A fitted model's guesses (not first-principles results):

tetragonal Sr<sub>3</sub>SbAu<sub>2</sub>F<sub>9</sub> (I422) by ML-r2SCAN => effective mass of electrons along the crystallographic c axis 1.1 m0
orthorhombic Cs<sub>4</sub>K<sub>4</sub>Zn<sub>4</sub>GaPb<sub>3</sub> (Amm2) by ML-r2SCAN => effective mass of electrons along the crystallographic c axis 1.0 m0
orthorhombic AgRbTe<sub>2</sub> (Pnma) by ML-r2SCAN+rVV10 => effective mass of electrons along the crystallographic c axis 1.5 m0
orthorhombic Ba<sub>2</sub>HgF<sub>6</sub> (Immm) by ML-r2SCAN => effective mass of electrons along the crystallographic c axis 0.9 m0
rhombohedral Ge<sub>3</sub>(AsO<sub>4</sub>)F<sub>3</sub> (R3) by ML-r2SCAN => effective mass of electrons along the crystallographic c axis 1.7 m0
rhombohedral CsBi(CO<sub>3</sub>)<sub>2</sub> (R-3) by ML-r2SCAN => effective mass of electrons along the crystallographic c axis 4 m0
orthorhombic TlClSO<sub>4</sub> (P2<sub>1</sub>2<sub>1</sub>2<sub>1</sub>) by ML-r2SCAN => effective mass of electrons along the crystallographic c axis 1.4 m0
triclinic BaPuCo<sub>4</sub>Ni<sub>3</sub>O<sub>14</sub> (P1) by ML-r2SCAN+U => effective mass of electrons along the crystallographic c axis 10 m0
Ge3O2Br2 (Pnma) by ML-r2SCAN+rVV10 => effective mass of electrons along the crystallographic c axis 1.3 m0
glaserite-type K<sub>3</sub>NaMo<sub>2</sub>O<sub>8</sub> (P-3m1) by ML-r2SCAN => effective mass of electrons along the crystallographic c axis 9 m0
orthorhombic sodium dithiophosphate (Pbca) by ML-r2SCAN => effective mass of electrons along the crystallographic c axis 0.5 m0
rhombohedral K<sub>2</sub>Ba(SeO<sub>3</sub>)<sub>2</sub> (R-3m) by ML-r2SCAN => effective mass of electrons along the crystallographic c axis 4 m0
triclinic Li<sub>16</sub>TaNb<sub>7</sub>Al<sub>8</sub>O<sub>32</sub> (P-1) by ML-r2SCAN => effective mass of electrons along the crystallographic c axis 5 m0
MnW2Se2O4 (Pc) by ML-r2SCAN+rVV10 => effective mass of electrons along the crystallographic c axis 2.4 m0
orthorhombic Cs<sub>3</sub>SnOF<sub>5</sub> (C222) by ML-r2SCAN+U => effective mass of electrons along the crystallographic c axis 0.6 m0
Na5LiBr6 (C2/m) by ML-r2SCAN+rVV10 => effective mass of electrons along the crystallographic c axis 0.3 m0